# Surrogate-model predictions for known or invented materials

ML-r²SCAN gives SrCoPdGe3 in Fmmm a luminous transmittance of a 10 nm thick film of 26.9 %.
ML-r²SCAN gives MgIrPt2 in Cmmm a luminous transmittance of a 10 nm thick film of 22.4 %.
ML-r²SCAN gives Sr3Pd4In4 in I-43m a luminous transmittance of a 10 nm thick film of 41.6 %.
ML-r²SCAN predicts that MgAuInGa in P4mm has a luminous transmittance of a 10 nm thick film of 15.8 %.
ML-r²SCAN gives Ba3LaO4 in I4/mmm a luminous transmittance of a 10 nm thick film of 96 %.
ML-r²SCAN gives Mg4Zn4NiAg4Ir3 in C2 a luminous transmittance of a 10 nm thick film of 30.1 %.
ML-r²SCAN predicts that La6NiGe2 in P-62m has a luminous transmittance of a 10 nm thick film of 23.3 %.
ML-r²SCAN predicts that TiCu2Hg2 in I4/mmm has a luminous transmittance of a 10 nm thick film of 23.5 %.